However they are worded, all statements below give machine-learned estimates of the named method's results, not calculations or measurements. Some random noise has been added.

Next is the Pt interstitial at the interface of LaZn (relaxed from COD 9008827) on Si(001) (remark: an idealized interface), where ML-r2SCAN puts the dopant segregation energy at about -2.5 eV.
ML-HSE06 predicts the binding energy (energy released when two neutral defects form a neutral pair) for the Li_Si substitutional defect paired with an interstitial Mn atom at nearest-neighbour distance in silicon to be 2.29 eV.
When the Al interstitial at the interface of Si(110) with an overlayer of YGe (CrB type) (remark: an idealized interface) is treated with ML-r2SCAN, the segregation energy per atom (most stable interface position minus a position inside the semiconductor) is about -3.0 eV.
ML-HSE06 puts the association energy (energy released on pairing, with all species neutral) for a defect pair in ZnO with a single Cu interstitial next to an extra Mo atom between lattice sites at about 1.05 eV.
At the ML-r2SCAN+rVV10 level, the relaxed work of separation (impurity left on the energetically preferred surface) for the Pb(111)/B-ended aluminium diboride-type VB2(0001) interface after the addition of Cr at 2.9 atoms per nm² (remark: this method has passed no lab check, and failed one on pairs that react) is 1.9 J/m².
What does ML-r2SCAN+rVV10 give for the relaxed film-substrate work of separation of the Pb(001)/FeSi-type RhSi(110) stack with 11.9 N atoms per square nanometre between the layers (remark: this method has passed no lab check, and failed one on pairs that react)? 0.4 J/m2.
Modelling a single Nb interstitial directly beside one Ni atom in place of a host Al atom in AlN with ML-HSE06, one finds that the pair dissociation energy (energy needed to split the neutral pair into isolated neutral defects) is 5.4 eV.
The value we adopt for the ML-r2SCAN segregation energy (dopant energy at the best interface site minus that inside the semiconductor) of Bi substituting for Si at the Tm (hcp)/SiGe(110) interface (remark: an idealized interface) is -2.1 eV.
The short answer is that the ML-r2SCAN relaxed film-substrate work of separation for the CuZn(110)/rock salt-type ZrN(001) stack with 4.2e14 B atoms per square centimetre between the layers (remark: not checked against measurements) is 2.4 J/m2.
